The numbers that follow are not calculations or measurements: all are machine-learned estimates of what the specified method would give. Some random noise has been added.

Method: surrogate HSE06; property: pair binding energy (neutral charge states, negative if unbound); structure: the W_i defect with an interstitial Mn atom as its nearest neighbour in germanium; value: 1.9 eV.
In the case of interstitial Na attached to the vacancy-centred ZnV cluster in germanium, the incremental binding energy (separate cluster and interstitial minus the combined complex, all neutral) from surrogate HSE06 is 2.2 eV.
For the interstitial trapping energy (energy before capture minus energy after, neutral charge states throughout) for Mo at an interstitial site added to the vacancy-centred Al3V cluster in silicon, the surrogate HSE06 value is 2.4 eV.
The surrogate HSE06 interstitial trapping energy (energy before capture minus energy after, neutral charge states throughout) for a single P3V defect in germanium with the C interstitial attached is 2.5 eV.
The neutral-pair binding energy obtained with surrogate HSE06 for silicon containing the Na_i defect and Ru substituting for Si as nearest neighbours is about 1.17 eV.
The short answer is that the surrogate HSE06 neutral-state binding energy for the 1NN complex of one Mg atom in place of a host Si atom with a single Cr interstitial in SiGe is about 1.78 eV.
